The numbers that follow are not calculations or measurements: all are machine-learned estimates of what the specified method would give. Some random noise has been added.

Note on the complex formed by tantalum in an interstitial position and platinum in an interstitial position (Ta_i–Pt_i) in anatase titanium dioxide (I4_1/amd): pair binding energy for neutral pair from neutral constituents (positive means attraction) with ML-predicted HSE is 0.3 eV.
In this work, the E_bind (neutral defects, energy released on pairing) for a Zn–Hf defect pair (Zn(i)–Hf(i)) in quartz (silicon(IV) oxide) (P3221) at the ML-predicted HSE level is 0.94 eV.
Applied to the B_i–Ni_i pair in α-quartz GeO2 (P3_121), ML-predicted HSE gives the binding energy of the complex (neutral defects, energy cost of separating the pair) as 1.3 eV.
In the ML-predicted HSE description of the Li–Cl complex (Liᵢ–Cl_C) in diamond (C), the binding energy of the complex for neutral pair from neutral constituents (isolated defects minus complex) is about 1.3 eV.
The ML-predicted HSE number for the E_bind (neutral pair from neutral constituents, positive means attraction) of fluorine incorporated on the oxygen sublattice complexed with gold in an interstitial position in hexagonal La2O3 is 3.45 eV.
Method: ML-predicted HSE; property: complex binding energy for neutral defects (positive if bound); structure: a Tiᵢ-Mg_Ga pair in CuAu-I ordered GaInAs₂ (chemically ordered alloy); value: about 1.8 eV.
Estimated E$_{b}$ for neutral defects (energy released on pairing) for interstitial vanadium adjacent to interstitial cobalt in corundum (aluminium oxide) (ML-predicted HSE): 0.80 eV.
The ML-predicted HSE binding energy of the complex (isolated defects minus complex) for neutral defects for the complex formed by Bi on the O site and a Fe interstitial defect in GaInO4Zn (P2/m, atomically ordered alloy) is 1.2 eV.
